ML estimates for possibly hypothetical materials.

| Formula | Space group | Functional | Predicted bandgap energy [eV] |
|---|---|---|---|
| Mo2CoC2 | P4/mbm | ML-r2SCAN | 0.00 |
| Re4OsN | P-6m2 | ML-r2SCAN | 0.00 |
| Rb2ZrW3O12 | C2 | ML-r2SCAN+rVV10 | 3.40 |
| Y3Ni4Sn4Ir3 | P6/mmm | ML-r2SCAN | 0.00 |
| Ba2YZrP4 | I-4 | ML-r2SCAN+rVV10 | 0.00 |
| SrB6Se8 | P-3m1 | ML-r2SCAN+rVV10 | 2.19 |
| Ba4ZrS6 | R-3c | ML-r2SCAN | 2.30 |
| ScCuIn4 | Cmcm | ML-r2SCAN | 0.00 |